{"formula": "Hf2TiAl", "sg": "Cmcm", "xc": "ML-r²SCAN, quasi-harmonic to first order", "mean linear thermal expansion coefficient at 300 K from r2SCAN [×10⁻⁶ K⁻¹]": 7.8}
{"formula": "amorphous Hf0.9Sr0.1O1.16N0.5 on 4H-SiC", "xc": "ML-r²SCAN with hybrid band edges", "remark": "a learned potential made the glass; this method failed a lab check", "conduction-edge offset (barrier for electrons) [eV]": 0.21}